Output of a DFT surrogate for possibly hypothetical materials (not calculations)

ML-r²SCAN with hybrid band edges run on amorphous Ge0.5Nb0.5O1.37P0.59 on 4H-SiC (remark: a learned potential made the glass; this method failed a lab check) finished: electron barrier = 0.38 eV
ML-DFT (r2SCAN) run on Zn3Al2S6 (R3), at 300 K finished: isotopically pure lattice thermal conductivity = 10.4 W/(m K)
ML-DFT (r2SCAN) run on interface between TaPb and a-SiO2 (remark: a learned potential made the glass) finished: unrelaxed work of separation = 0.07 J/m²
ML-DFT (r2SCAN) run on LaOsP (P4/nmm) (remark: without LO-TO splitting) finished: highest zone-center phonon = 356 cm-1
ML-r²SCAN+rVV10 run on Hf3Ta4Nb9ZnN3 (Pmmm) finished: plasma frequency = 3.85 eV
ML-r²SCAN with hybrid band edges run on a-Ga0.9Y0.1O0.91N0.39 on gallium nitride (remark: a learned potential made the glass; this method failed a lab check) finished: electron barrier = 0.22 eV
ML-r²SCAN+D3 run on amorphous As31Sb34Se21Te14 (remark: a learned potential made the glass) finished: predicted gap without tail states = 1.12 eV
ML-DFT (r2SCAN) run on bcc calcium, dilute solid solution of titanium finished: heat of solution from its element = 1.17 eV
ML-hybrid DFT (HSE06) run on Ti2N2BrCl (Pmm2), Se on the Cl site (Se_Cl) (remark: further charges may be stable) finished: transition level above valence band (0/-1) = 0.73 eV
ML-hybrid DFT (HSE06) run on (10-11)-oriented TlSbO2 surface (R-3m), from the bulk band edges finished: ionization potential = 4.83 eV
ML-r²SCAN with HSE06's shift run on non-crystalline B31Ga13S29Se27 (remark: a learned potential made the glass; this method failed a lab check) finished: predicted Tauc gap = 2.54 eV
ML-r²SCAN+rVV10 run on AgBa2Se3 (P-3m1), (01-12) surface finished: work function = 4.31 eV